{"formula": "LiAuF4", "sg": "P4/mmm", "xc": "ML-DFT (r2SCAN)", "elastic tensor component C33 [GPa]": 73}
{"formula": "monoclinic Hg2 P1 Sb3 Sn2", "sg": "C2", "xc": "ML-r²SCAN+rVV10", "imaginary dielectric function ε_2 (interband only) at 2 eV": 16.2}
{"formula": "wurtz-kesterite Li₂ZnSnSe₄", "case": "neutral selenium vacancy defect", "xc": "ML-r²SCANh", "vacancy-induced change in total magnetic moment [Bohr magnetons]": -0.001}
{"formula": "Al₀.₃₁Ca₀.₂₇Ti₀.₂₇Sr₀.₁₅O₁.₄₂ glass", "xc": "ML-r²SCAN+rVV10", "remark": "a learned potential made the glass", "average bond length [Å]": 2.168}
{"formula": "monoclinic As6 Cd4 Sb2 Tb1", "sg": "C2", "xc": "ML-r²SCAN+rVV10", "elastic tensor component C12 [GPa]": 40}
{"formula": "trigonal Bi1 O6 Sb1 Ti1", "sg": "P312", "xc": "ML-DFT (r2SCAN)", "density of states effective mass for electrons [m0]": 1.39}
{"formula": "trigonal La-Y-Sc compound LaYSc", "sg": "P3m1", "xc": "ML-DFT (r2SCAN)", "ε″(633 nm)": 22.1}
{"formula": "tetragonal Cs-Na-Ni-Ag compound Cs₆NaNiAg₆", "sg": "I4", "case": "neutral sodium vacancy defect", "xc": "ML-DFT (r2SCAN)", "vacancy-induced change in total magnetic moment [Bohr magnetons]": 0.007}